Estimated by a model fitted to DFT

According to ML-HSE06, a Mg atom occupying a Hf lattice site next to a Nb atom occupying a Hf lattice site in HfO2 (hafnium(IV) oxide) (No. 29) has a binding energy of the complex for neutral pair from neutral constituents (positive means attraction) of 3.05 eV.
At the ML-predicted HSE06 level, an As atom occupying a Si lattice site next to a Sb atom occupying a C lattice site in 4H-carborundum (No. 186) (remark: shallow levels aren't counted) shows a transition level ε(0/2+) measured down from the CBM of 0.38 eV.